Machine-learning estimates, not calculations

1. hexagonal Hf₅Si₃(10-10) on a cubic GaP(100) substrate: ML-estimated r2SCAN+rVV10 (remark: this method failed a lab check: work of separation) interface separation energy 3.22 J/m2
2. orthorhombic Zr₂Se(100) on a monoclinic Cu₂GeS₃(010) substrate: ML-estimated r2SCAN+rVV10 (remark: this method failed a lab check: work of separation) interface separation energy 1.86 J/m2
3. P6/mmm ThIr5(10-10) on Pnma CuSbS2(001): ML-estimated r2SCAN+rVV10 (remark: this method failed a lab check: work of separation) interface separation energy 2.43 J/m2
4. hexagonal Ti₂GaC(0001) on a hexagonal YSi₂(11-20) substrate: ML-estimated r2SCAN+rVV10 interface separation energy 3.25 J/m2
5. ζ-Fe2N-type W₂C(010) on a tetragonal WSi₂(110) substrate: ML-estimated r2SCAN+rVV10 interface separation energy 4.79 J/m2
6. orthorhombic SiSe₂(110) on a B1 MgO(100) substrate: ML-estimated r2SCAN+rVV10 interface separation energy 0.23 J/m2
7. fcc Cu(111) on a trigonal Se(10-10) substrate: ML-estimated r2SCAN+rVV10 (remark: this method failed a lab check: work of separation) interface separation energy 1.36 J/m2
8. P63/mmc YSF(10-10) on R-3c Al2O3(0001): ML-estimated r2SCAN+rVV10 interface separation energy 0.79 J/m2
9. TiAl3-type NbGa₃(001) on a L12 PaIr₃(100) substrate: ML-estimated r2SCAN+rVV10 interface separation energy 4.08 J/m2
10. face-centered cubic Pd(110) on an orthorhombic Si₂N₂O(010) substrate: ML-estimated r2SCAN+rVV10 (remark: this method failed a lab check: work of separation) interface separation energy 2.13 J/m2
11. trigonal Ti₃O(10-10) on a hexagonal Nb₃S₄(10-10) substrate: ML-estimated r2SCAN+rVV10 interface separation energy 2.39 J/m2
12. tetragonal Pt₂Si(112) on an orthorhombic P₂O₅(100) substrate: ML-estimated r2SCAN+rVV10 (remark: this method failed a lab check: work of separation) interface separation energy 0.2 J/m2
13. Fm-3m CaS(100) on P-3m1 Pr2O3(0001): ML-estimated r2SCAN+rVV10 interface separation energy 0.74 J/m2
14. inverse perovskite Ti₃InN(110) on a monoclinic TaAs₂(20-1) substrate: ML-estimated r2SCAN+rVV10 interface separation energy 3.62 J/m2
15. I4/mcm Hf2Ge(101) on I4/mmm TiAl3(112): ML-estimated r2SCAN+rVV10 interface separation energy 2.95 J/m2
16. CuPd(110) on 4H-structured SiC(10−10): ML-estimated r2SCAN+rVV10 (remark: this method failed its lab check) work of interfacial separation per unit area 3.14 J/m2
17. cubic BP(100) on a cubic Rb₂PbCl₆(100) substrate: ML-estimated r2SCAN+rVV10 interface separation energy 0.36 J/m2
18. α-Ga(111) on a cubic TiN(100) substrate: ML-estimated r2SCAN+rVV10 interface separation energy 1.09 J/m2
19. cubic TaN(100) on a rhombohedral Bi₂Te₂Se(0001) substrate: ML-estimated r2SCAN+rVV10 (remark: this method failed a lab check: work of separation) interface separation energy 0.83 J/m2
20. cubic ZnTe(110) on a hexagonal BaAgP(10-12) substrate: ML-estimated r2SCAN+rVV10 interface separation energy 0.97 J/m2
21. cubic LaZn(110) on a trigonal TiSe₂(0001) substrate: ML-estimated r2SCAN+rVV10 interface separation energy 1.73 J/m2
22. orthorhombic Ru₅Si₃(100) on a hexagonal Ti(0001) substrate: ML-estimated r2SCAN+rVV10 interface separation energy 5.61 J/m2
23. monoclinic TiO(001) on a monoclinic HfZrO₄(10-2) [ferroelectric hafnia (210)] substrate: ML-estimated r2SCAN+rVV10 (remark: this method failed a lab check: work of separation) interface separation energy 2.31 J/m2
24. Ia-3 Gd2O3(110) on Pnma YScO3(100): ML-estimated r2SCAN+rVV10 interface separation energy 1.96 J/m2
25. orthorhombic Nb₂B₃(010) on an α-Ga(111) substrate: ML-estimated r2SCAN+rVV10 interface separation energy 3.28 J/m2
26. Im-3m Na(100) on Fm-3m LiF(100): ML-estimated r2SCAN+rVV10 (remark: this method failed a lab check: work of separation) interface separation energy 0.24 J/m2
27. spinel MgSc₂S₄(110) on a tetragonal ZnGeP₂(110) substrate: ML-estimated r2SCAN+rVV10 interface separation energy 0.75 J/m2
28. La(001) on Mo₂N(001): ML-estimated r2SCAN+rVV10 (remark: this method has passed no lab check, and failed one on pairs that react) work of interfacial separation per unit area 2.53 J/m2
29. cubic perovskite KTaO₃(100) on a B1 KF(100) substrate: ML-estimated r2SCAN+rVV10 interface separation energy 0.33 J/m2
30. tetragonal Hf₅Te₄(110) on a cubic Co₂MnSi(110) substrate: ML-estimated r2SCAN+rVV10 interface separation energy 1.98 J/m2
31. tetragonal CdZnTe₂(100) [zincblende (110)] on an orthorhombic perovskite YScO₃(100) substrate: ML-estimated r2SCAN+rVV10 interface separation energy 0.53 J/m2
32. La(001) on corundum-structured Al₂O₃(11−20): ML-estimated r2SCAN+rVV10 (remark: this method failed a lab check: a work of adhesion's change between two substrates) work of interfacial separation per unit area 1.4 J/m2